Formula & Space group & Functional & Remark & Result \\
\hline
Ge/GaPSb (Sb content 18.75%) (substrate: GaAs(110)) & - & ML-HSE06 with spin–orbit coupling & this method failed a lab check & CBO (GaP0.8125Sb0.1875 − Ge) 0.3 eV \\
Mn5GeO12 & P-1 & ML-hybrid DFT (HSE06) & - & optical dielectric constant 6.6 \\